{"compound": "Sc16Fe6Hg2Ir3Rh9", "space_group": "C2/m", "method": "ML-r²SCAN", "unscreened intraband plasma energy [eV]": 2.49}
{"compound": "C1 Ca2 Zn7", "space_group": "No. 115", "method": "ML-r²SCAN", "unscreened intraband plasma energy [eV]": 5.41}
{"compound": "Al3 La5 Si2 Sn3", "space_group": "No. 10", "method": "ML-r²SCAN", "unscreened intraband plasma energy [eV]": 2.34}
{"compound": "B3 Ga9 Zr2", "space_group": "No. 71", "method": "ML-r²SCAN", "unscreened intraband plasma energy [eV]": 4.71}
{"compound": "Ti-Sc-Mn compound TiScMn2", "space_group": "No. 123", "method": "ML-r²SCAN", "unscreened intraband plasma energy [eV]": 5.00}
{"compound": "barium silver fluoride (BaAg2F6)", "space_group": "No. 162", "method": "ML-r²SCAN", "unscreened intraband plasma energy [eV]": 0.93}
{"compound": "Pr2 Sn7 Sr3 Y3 Zn4", "space_group": "No. 69", "method": "ML-r²SCAN", "unscreened intraband plasma energy [eV]": 2.02}
{"compound": "La2Ta3In36Pd10", "space_group": "I4mm", "method": "ML-r²SCAN", "unscreened intraband plasma energy [eV]": 3.27}
{"compound": "Al3Ir2PdIn3", "space_group": "P-62m", "method": "ML-r²SCAN", "unscreened intraband plasma energy [eV]": 4.85}
{"compound": "Sc3Rh2Sn", "space_group": "P4/mmm", "method": "ML-r²SCAN", "unscreened intraband plasma energy [eV]": 3.90}
{"compound": "Y-Mn-Al-Fe compound Y5MnAl2Fe3", "space_group": "No. 12", "method": "ML-r²SCAN", "unscreened intraband plasma energy [eV]": 1.95}
{"compound": "Ca3 Co15 Ge4 Si6 Sr2", "space_group": "No. 12", "method": "ML-r²SCAN", "unscreened intraband plasma energy [eV]": 2.56}
{"compound": "hafnium copper molybdenum germanide (Hf3CuMo3Ge2)", "space_group": "No. 189", "method": "ML-r²SCAN", "unscreened intraband plasma energy [eV]": 2.72}
{"compound": "Hf-In-Ir compound Hf3InIr3", "space_group": "No. 123", "method": "ML-r²SCAN", "unscreened intraband plasma energy [eV]": 3.65}
{"compound": "Mg3TiGa4Rh8", "space_group": "I4/mmm", "method": "ML-r²SCAN", "unscreened intraband plasma energy [eV]": 4.36}
{"compound": "chromium iron germanide (CrFe6Ge)", "space_group": "No. 187", "method": "ML-r²SCAN", "unscreened intraband plasma energy [eV]": 3.29}